A fitted model's guesses (not first-principles results).

Compound  Space group  System  Method  IP [eV]
orthorhombic MoGd2O6(010)  P212121  from the bulk band edges  ML-r2SCAN  7.13
MgCd2Se3  Imm2  (100) surface, from the bulk band edges  ML-HSE06  6.51
monoclinic Co2Li7RbO6(001)  C2/m  from the bulk band edges  ML-r2SCAN+U  2.27
monoclinic FeSbO3(100)  Cm  from the bulk band edges  ML-r2SCAN+U  5.65
Li4BaN2  I41/amd  (105) surface, from the bulk band edges  ML-r2SCAN  2.46
tetragonal LaSeCl(001)  P4/nmm  from the bulk band edges  ML-r2SCAN+rVV10  6.35
CuMgF4  C2/c  (110) surface, from the bulk band edges  ML-r2SCAN  7.43
BaNi3V2O8(OH)2  R-3m  (12-32) surface, from the bulk band edges  ML-r2SCAN+U  5.96
monoclinic GeSe2S6(100)  C2/m  from the bulk band edges  ML-r2SCAN+rVV10  5.99
trigonal MgCuNaF6(11-20)  P312  from the bulk band edges  ML-r2SCAN  9.56
hexagonal AuCoS2(10-12)  P63/mmc  from the bulk band edges  ML-r2SCAN+rVV10  5.57
monoclinic AlBN2(001)  P2  from the bulk band edges  ML-HSE06  6.63
HfO(SeO3)  Pnma  (100) surface, from the bulk band edges  ML-r2SCAN  7.70
Mg3Bi2  P-3m1  (01-11) surface, from the bulk band edges  ML-HSE06  4.07
orthorhombic CsO3(001)  Pmma  from the bulk band edges  ML-r2SCAN+rVV10  4.76
monoclinic ScCuLa2O6(010)  P21/c  from the bulk band edges  ML-r2SCAN+U  6.28